Surrogate-model predictions

{"compound": "diamond cubic Si", "system": "Ga in place of one Si atom next to a N interstitial", "method": "ML-HSE06", "reaction energy gain for Ga_Si(-1) + N_i(+1) → Ga_Si–N_i(0) [eV]": 0.93}
{"compound": "cuprite (Cu2O)", "system": "Hf_Cu-P_Cu pair", "method": "surrogate HSE06", "binding energy when E_F lies at the valence band's top [eV]": -1.22}
{"compound": "zinc-blende GaAs", "system": "nearest-neighbour configuration of Ge substituting for Ga and one F atom in an interstitial position", "method": "ML-estimated HSE06", "binding energy of the complex formed via Ge_Ga(+1) + F_i(-1) → Ge_Ga–F_i(0) [eV]": 0.39}
{"compound": "HfZrO4", "space_group": "Pc", "system": "one Ti atom in place of a host Zr atom paired with one Ge atom in place of a host Hf atom at nearest-neighbour distance, an ordered alloy", "method": "ML-predicted HSE06", "neutral binding energy [eV]": 0.22}
{"compound": "monoclinic HfO2", "space_group": "P21/c", "system": "Li_Hf substitutional defect next to the Co_i defect", "method": "estimated HSE06", "neutral-state association energy [eV]": 7.16}
{"compound": "4H-SiC", "system": "Ge on C's site next to Se on C's site", "method": "surrogate HSE06", "binding energy (positive if they attract) (Fermi level at the valence band's top) [eV]": -0.37}
{"compound": "β-Ga2O3", "system": "complex of Cu at a Ga site and Mo at a Ga site", "method": "estimated HSE06", "energy lowering upon pairing, Cu_Ga(0) + Mo_Ga(+3) → Cu_Ga–Mo_Ga(+3) [eV]": 0.31}
{"compound": "rutile SnO2", "space_group": "P42/mnm", "system": "nearest-neighbour pair of the Li-on-Sn substitution and Si at a site normally held by Sn", "method": "estimated HSE06", "binding energy (positive if they attract) (Li_Sn(0) + Si_Sn(0) → Li_Sn–Si_Sn(0)) [eV]": 1.11}
{"compound": "cubic diamond (C)", "system": "one F atom in an interstitial position with Se on the C sublattice as its nearest neighbour", "method": "ML-HSE06", "binding energy (positive if they attract) (Fermi level at mid-gap) [eV]": 2.41}
{"compound": "tetragonal GeO2", "system": "one Al atom in place of a host Ge atom as a nearest neighbour of a single Be atom replacing Ge", "method": "estimated HSE06", "equilibrium binding energy at mid-gap [eV]": -0.69}
{"compound": "bulk 2H-WSe2", "system": "niobium at a tungsten site next to a Ni_i interstitial", "method": "estimated HSE06", "binding energy with the Fermi level at mid-gap [eV]": 0.5}
{"compound": "alpha-quartz SiO2", "space_group": "P3221", "system": "Re on Si's site next to interstitial vanadium (V, which isn't a vacancy)", "method": "ML-hybrid DFT (HSE06)", "association energy for Fermi energy at mid-gap (energy cost of separating the pair) [eV]": 0.95}
{"compound": "corundum (Al2O3)", "system": "complex of indium replacing an aluminum atom and phosphorus substituting for oxygen", "method": "ML-predicted HSE06", "charge-neutral pair binding energy [eV]": 0.34}
{"compound": "wurtzite AlN", "space_group": "P63mc", "system": "Al vacancy paired with a C atom at an interstitial site", "method": "estimated HSE06", "binding energy of the -3 complex [eV]": 2.11}
{"compound": "2H-MoS2", "space_group": "P63/mmc", "system": "Fe_Mo-Ge_Mo complex", "method": "surrogate HSE06", "fixed-charge binding energy (q = -2) [eV]": -0.14}
{"compound": "monoclinic ZrO2", "space_group": "P21/c", "system": "O on Zr's site next to interstitial Ni", "method": "ML-predicted HSE06", "binding energy (positive if they attract) (O_Zr(-1) + Ni_i(0) → O_Zr–Ni_i(-1)) [eV]": 2.34}
{"compound": "litharge-type SnO", "system": "Sn vacancy beside a B_Sn substitution", "method": "ML-predicted HSE06", "binding energy (positive if they attract) (B_Sn(+1) + v_Sn(-2) → B_Sn–v_Sn(-1)) [eV]": 1.05}
{"compound": "germanium", "system": "In_Ge-Si_Ge pair", "method": "ML-predicted HSE06", "pair binding energy for a Fermi level at the valence band's top [eV]": 0}
{"compound": "zinc-blende ZnSe", "system": "one Zr atom in place of a host Zn atom and the Li_i defect on neighbouring sites", "method": "ML-estimated HSE06", "binding energy (positive if they attract) (Zr_Zn(+2) + Li_i(+1) → Zr_Zn–Li_i(+3)) [eV]": -0.72}
{"compound": "rhombohedral LaAlO3", "system": "vacancy left by a missing La atom with a vacancy left by a missing La atom as its nearest neighbour", "method": "ML-estimated HSE06", "binding energy of the neutral pair [eV]": 1.4}
{"compound": "zinc-blende BAs", "system": "1NN complex of Ag occupying one B site with the Co_i defect", "method": "ML-predicted HSE06", "fixed-charge binding energy for Ag_B(-2) + Co_i(+1) → Ag_B–Co_i(-1) [eV]": 1.41}
{"compound": "β-Si3N4", "space_group": "P63/m", "system": "Ge substituting for Si next to a S_N substitution", "method": "surrogate HSE06", "binding energy (positive if they attract) (Fermi level at the valence band's top) [eV]": 0.13}
{"compound": "ZrSiO4", "space_group": "I41/amd", "system": "iron replacing a zirconium atom paired with substitutional lithium on the silicon sublattice", "method": "ML-HSE06", "energy lowering upon pairing, Fe_Zr(-2) + Li_Si(-3) → Fe_Zr–Li_Si(-5) [eV]": -1.95}
{"compound": "bixbyite Y2O3", "system": "nearest-neighbor pair of a Co interstitial and Cl substituting for O", "method": "ML-estimated HSE06", "binding energy (positive if they attract) (Cl_O(+1) + Co_i(0) → Cl_O–Co_i(+1)) [eV]": 0.2}
{"compound": "bixbyite In2O3", "system": "substitutional Sc on the In site adjacent to a vacancy left by a missing In atom", "method": "estimated HSE06", "energy lowering upon pairing, Sc_In(0) + v_In(+1) → Sc_In–v_In(+1) [eV]": 0.47}
{"compound": "wurtzite GaN", "space_group": "P63mc", "system": "As on Ga's site next to interstitial F", "method": "ML-HSE06", "charge-conserving binding energy for As_Ga(0) + F_i(-1) → As_Ga–F_i(-1) [eV]": 0.51}
{"compound": "CuAu-I ordered InGaAs2", "space_group": "P-4m2", "system": "complex of N in place of one As atom and an extra, interstitial F atom, an ordered alloy", "method": "surrogate HSE06", "neutral-state association energy [eV]": 0.45}
{"compound": "hexagonal La2O3", "system": "complex of substitutional sodium on the lanthanum sublattice and titanium replacing a lanthanum atom", "method": "ML-estimated HSE06", "binding energy (positive if they attract) (between neutral defects) [eV]": 3.04}
{"compound": "cubic BN", "system": "S on N's site next to interstitial F", "method": "ML-HSE06", "binding energy (positive if they attract) (between neutral defects) [eV]": 5.55}
{"compound": "InGaZnO4", "space_group": "P2/m", "system": "complex of Si substituting for O and an extra, interstitial Fe atom, an ordered alloy", "method": "ML-estimated HSE06", "binding energy associated with Si_O(-1) + Fe_i(+1) → Si_O–Fe_i(0) [eV]": 1.82}
{"compound": "anatase TiO2", "system": "Ca on Ti's site next to Na on Ti's site", "method": "ML-predicted HSE06", "binding energy (positive if they attract) (Fermi level at the conduction band's bottom) [eV]": -0.59}
{"compound": "MgO", "space_group": "Fm-3m", "system": "H_i defect paired with I occupying one O site at nearest-neighbour distance", "method": "estimated HSE06", "binding energy evaluated at mid-gap [eV]": 0.05}